| compound | space group | functional | result |
|---|---|---|---|
| Ca(BrO3)2 | Fdd2 | ML-DFT (r2SCAN) | hole effective mass mh* 7.6 m_0 |
| C11H10Br2O4 | P-1, triclinic | ML-r2SCAN+rVV10 | hole effective mass mh* 7.0 m_0 |
| Ca2Li3O6Os | C2/m, monoclinic | ML-DFT (r2SCAN) | hole effective mass mh* 5.7 m_0 |
| AlGaC6N10 | R-3m | ML-r2SCAN+rVV10 | hole effective mass mh* 2.63 m_0 |
| GeMgMn2N4 | P-1, triclinic | ML-r2SCAN, averaged at 300 K, over all directions | average hole effective mass 1.61 m_0 |
| AgGaAs4S8 | P-42m | ML-DFT (r2SCAN) | hole effective mass mh* 1.64 m_0 |
| Al4As3Bi | P-43m, cubic | ML-r2SCAN+rVV10 | hole effective mass mh* 0.45 m_0 |
| Bi6F22Ti | P-1, triclinic | ML-DFT (r2SCAN) | hole effective mass mh* 5.4 m_0 |
| BiGaTe | P21/c, monoclinic | ML-DFT (r2SCAN) | hole effective mass mh* 0.55 m_0 |
| K2Pb(SO4)2 | R-3m | ML-DFT (r2SCAN) | hole effective mass mh* 3.7 m_0 |
| Cu3O5Sn | P21/c, monoclinic | ML-DFT (r2SCAN) | hole effective mass mh* 5.1 m_0 |
| Cu3K2O12Se4 | C2/m, monoclinic | ML-r2SCAN+rVV10, averaged at 300 K | average hole effective mass 10.2 m_0 |
| BaLaS6Sb2 | P21/c, monoclinic | ML-r2SCAN+rVV10 | hole effective mass mh* 1.02 m_0 |
| Fe3In3MnO12Sc | P-1, triclinic | ML-r2SCAN+U | hole effective mass mh* 5.8 m_0 |
| BiCsO6RaTe | R-3m, rhombohedral | ML-DFT (r2SCAN) | hole effective mass mh* 0.86 m_0 |
| SnOS | Pnma | ML-DFT (r2SCAN) | hole effective mass mh* 1.35 m_0 |
| Mn3PdBr8 | Pbam | ML-r2SCAN+U+rVV10 | hole effective mass mh* 2.22 m_0 |
| Ca7CuO16Zn8 | Pmn21, orthorhombic | ML-DFT (r2SCAN) | hole effective mass mh* 6.2 m_0 |
| CrInO6Tl | C2, monoclinic | ML-DFT (r2SCAN) | hole effective mass mh* 2.92 m_0 |
| Ag2TeO3 | P21/c | ML-DFT (r2SCAN) | hole effective mass mh* 3.3 m_0 |
| ordered RbLiCe2Se2.5S2.5 | P212121, orthorhombic | ML-DFT (r2SCAN) | hole effective mass mh* 3.18 m_0 |
| B2CaO6Sr2 | R-3m, rhombohedral | ML-DFT (r2SCAN) | hole effective mass mh* 1.49 m_0 |
| NiTi2O2(PO4)2 | P21/c | ML-r2SCAN+U+rVV10 | hole effective mass mh* 6.2 m_0 |
| rubidium tetraborate | P-1, triclinic | ML-r2SCAN+rVV10, averaged at 300 K | average hole effective mass 10.4 m_0 |
| C8H12N2O3 | P-1, triclinic | ML-r2SCAN+rVV10 | hole effective mass mh* 8.4 m_0 |
| Nd2Te4O11 | C2/c | ML-DFT (r2SCAN) | hole effective mass mh* 2.61 m_0 |
| ordered Mg0.25Cd0.5Zn0.25Te | I-4, tetragonal | ML-HSE06 with spin-orbit coupling where it matters, averaged at 300 K, over all directions | average hole effective mass (HSE06) 0.60 m_0 |
| CoHfRbS3 | P21/m, monoclinic | ML-DFT (r2SCAN) | hole effective mass mh* 4.3 m_0 |
| CoO6TeW | P21212, orthorhombic | ML-r2SCAN+U | hole effective mass mh* 4.7 m_0 |
| AgAsO4 | C2/c | ML-DFT (r2SCAN) | hole effective mass mh* 3.6 m_0 |
| InPrS4Sr | Pnma, orthorhombic | ML-r2SCAN+rVV10 | hole effective mass mh* 1.08 m_0 |
| LiS2Si | P2/m, monoclinic | ML-r2SCAN+rVV10 | hole effective mass mh* 0.99 m_0 |